Machine-learning estimates, not calculations

Task: estimate the ML-predicted r2SCAN+rVV10 result for C2/m Ni3Sn4(001) on Pnma FeB(210).
Answer: interfacial work of separation 2.52 J/m2

Q: What does ML-predicted r2SCAN+rVV10 give for Ta(110) on a TbHg(100) substrate?
A: The interfacial work of separation is 3.1 J/m2.

Task: estimate the ML-predicted r2SCAN+rVV10 result for Pm-3m SrHg(100) on Fdd2 Ba3P4(110) (remark: this method failed a lab check: work of separation).
Answer: interfacial work of separation 0.98 J/m2

Q: What does ML-predicted r2SCAN+rVV10 give for SrCO3(101) on a 4H SiC(11-20) substrate?
A: The interfacial work of separation is 1.14 J/m2.

Task: estimate the ML-predicted r2SCAN+rVV10 result for Pm-3m TiRe(100) on Fm-3m HfN(100).
Answer: interfacial work of separation 6.59 J/m2

Task: estimate the ML-predicted r2SCAN+rVV10 result for P4/mmm MnPt(001) on P63/mmc Ti2AlC(0001).
Answer: interfacial work of separation 4.02 J/m2

Q: What does ML-predicted r2SCAN+rVV10 give for Cmcm HfSi2(021) on P-3m1 CaCd2Sb2(0001) (remark: this method failed a lab check: work of separation)?
A: The interfacial work of separation is 0.98 J/m2.

Task: estimate the ML-predicted r2SCAN+rVV10 result for Pm-3m ScPt3(100) on P42/nmc HfO2(100) (remark: this method failed a lab check: work of separation).
Answer: interfacial work of separation 1.81 J/m2

Task: estimate the ML-predicted r2SCAN+rVV10 result for P6/mmm ScB2(11-20) on Pm-3n Nb3Au(100).
Answer: interfacial work of separation 4.62 J/m2

Task: estimate the ML-predicted r2SCAN+rVV10 result for NiAl(110) on B-terminated MgB2(0001) (remark: this method has passed no lab check, and failed one on pairs that react).
Answer: interfacial work of separation 4.08 J/m2

Task: estimate the ML-predicted r2SCAN+rVV10 result for Pm-3m SmRh(100) on Pbam Bi2Al4O9(001) (remark: this method failed a lab check: work of separation).
Answer: interfacial work of separation 2.75 J/m2

Task: estimate the ML-predicted r2SCAN+rVV10 result for TiRe(100) on a Ru(0001) substrate.
Answer: interfacial work of separation 5.58 J/m2

Task: estimate the ML-predicted r2SCAN+rVV10 result for PtSi(011) on a NbRh3(100) substrate.
Answer: interfacial work of separation 3.95 J/m2

Q: What does ML-predicted r2SCAN+rVV10 give for KLaO2(0001) on a hexagonal ZnS(10-10) substrate?
A: The interfacial work of separation is 0.26 J/m2.

Task: estimate the ML-predicted r2SCAN+rVV10 result for Fm-3m HfC(100) on Im-3m Fe(100).
Answer: interfacial work of separation 2.68 J/m2

Q: What does ML-predicted r2SCAN+rVV10 give for V6Si5(010) on a ZrC(100) substrate?
A: The interfacial work of separation is 2.99 J/m2.